Estimates, from a fitted model

Importantly, the ML-estimated band gap of Li2Tl3Sb3Se7 is 1.0 eV.
Keep in mind that the ML-estimated heat of formation of MoO6Tl6 is -1.1 eV atom⁻¹.